Machine-learning estimates for known or invented materials.

We ran ML-hybrid DFT (HSE06) on amorphous SrTaON (26.7 at.% Sr, 15 at.% Ta, 46.7 at.% O and 11.7 at.% N) (remark: a learned potential made the glass) and found that its estimated electronic gap counting tail states is 3.82 eV.
We ran ML-r2SCAN+D3 on amorphous As17Si19Te64 (remark: a learned potential made the glass) and found that its estimated E_g (without band tails) is 1.17 eV.
When amorphous SiMgTiON (25.9 at.% Si, 12.6 at.% Mg, 2 at.% Ti, 41.7 at.% O and 17.9 at.% N) is calculated with ML-DFT (r2SCAN) (remark: a learned potential made the glass), the estimated electronic gap counting tail states is 2.47 eV.
When amorphous Ge26As27Ga47 is calculated with ML-hybrid DFT (HSE06) (remark: a learned potential made the glass), the estimated E_g (without band tails) is 1.82 eV.
We ran ML-hybrid DFT (HSE06) on amorphous Se-As-Ge (24 at.% As and 15 at.% Ge, balance Se) (remark: a learned potential made the glass) and found that its estimated E_g (without band tails) is 2.30 eV.
We ran ML-hybrid DFT (HSE06) on amorphous AlSiON (21.9 at.% Al, 15.9 at.% Si, 57.2 at.% O and 5 at.% N) (remark: a learned potential made the glass) and found that its estimated electronic gap counting tail states is 4.84 eV.
When amorphous GeTiMgON (28.6 at.% Ge, 5.3 at.% Ti, 3.8 at.% Mg, 44.3 at.% O and 18.1 at.% N) is calculated with ML-hybrid DFT (HSE06) (remark: a learned potential made the glass), the estimated electronic gap counting tail states is 3.32 eV.
When amorphous Al62Si38 oxynitride with 23% N is calculated with ML-hybrid DFT (HSE06) (remark: a learned potential made the glass), the estimated electronic gap counting tail states is 4.44 eV.
When amorphous Sr59Si29Ta12 oxynitride with 18% N is calculated with ML-hybrid DFT (HSE06) (remark: a learned potential made the glass), the estimated electronic gap counting tail states is 3.95 eV.
When amorphous Ge-Mg (23 at.% Mg, balance Ge) is calculated with ML-r2SCAN+D3 (remark: a learned potential made the glass), the estimated E_g (without band tails) is 1.64 eV.
We ran ML-hybrid DFT (HSE06) on amorphous As51Ga16S33 (remark: a learned potential made the glass) and found that its estimated E_g (without band tails) is 1.93 eV.
We ran ML-r2SCAN+D3 on amorphous Sb16Si6Se78 (remark: a learned potential made the glass) and found that its estimated E_g (without band tails) is 1.27 eV.
We ran ML-r2SCAN+D3 on amorphous Sn-Te-Sb (46 at.% Te and 4 at.% Sb, balance Sn) (remark: a learned potential made the glass) and found that its estimated E_g (without band tails) is 1.07 eV.
When amorphous As34Sb15Se51 is calculated with ML-r2SCAN+D3 (remark: a learned potential made the glass), the estimated E_g (without band tails) is 1.56 eV.
We ran ML-r2SCAN+D3 on amorphous Se-Ge (9 at.% Ge, balance Se) (remark: a learned potential made the glass) and found that its estimated E_g (without band tails) is 1.69 eV.
When amorphous LaAlON (34.7 at.% La, 9.2 at.% Al, 36.4 at.% O and 19.6 at.% N) is calculated with ML-hybrid DFT (HSE06) (remark: a learned potential made the glass), the estimated electronic gap counting tail states is 3.18 eV.
We ran ML-hybrid DFT (HSE06) on amorphous Al40Si28Mg22Ti10 oxide (remark: a learned potential made the glass) and found that its estimated electronic gap counting tail states is 4.64 eV.
We ran ML-DFT (r2SCAN) on amorphous Si72Ti21Al7 oxide (remark: a learned potential made the glass) and found that its estimated electronic gap counting tail states is 3.42 eV.
We ran ML-hybrid DFT (HSE06) on amorphous As19Sb22Ge11Te48 (remark: a learned potential made the glass) and found that its estimated E_g (without band tails) is 1.27 eV.
When amorphous La71Ga29 oxide is calculated with ML-hybrid DFT (HSE06) (remark: a learned potential made the glass), the estimated electronic gap counting tail states is 4.72 eV.
We ran ML-hybrid DFT (HSE06) on amorphous As24Sb6Te58Se12 (remark: a learned potential made the glass) and found that its estimated E_g (without band tails) is 1.34 eV.
When amorphous AlGaON (25.2 at.% Al, 16.1 at.% Ga, 52.3 at.% O and 6.5 at.% N) is calculated with ML-hybrid DFT (HSE06) (remark: a learned potential made the glass), the estimated electronic gap counting tail states is 4.01 eV.
When amorphous Al59Ga41 oxide is calculated with ML-hybrid DFT (HSE06) (remark: a learned potential made the glass), the estimated electronic gap counting tail states is 4.66 eV.
We ran ML-hybrid DFT (HSE06) on amorphous silicon magnesium aluminum oxide (Si₀.₆Mg₀.₃Al₀.₁O₁.₆₅) (remark: a learned potential made the glass) and found that its estimated electronic gap counting tail states is 5.50 eV.